Estimates for ideal, clean interfaces

According to ML-estimated r2SCAN+rVV10, a hexagonal LaZn₅(11-21)/hexagonal Co(10-11) stack has a work of separation of 3.27 J/m2.

At the ML-estimated r2SCAN+rVV10 level, a monoclinic CoGe(001)/anti-ThCr2Si2-type Gd₂BiO₂(101) stack shows a work of separation of 2.03 J/m2.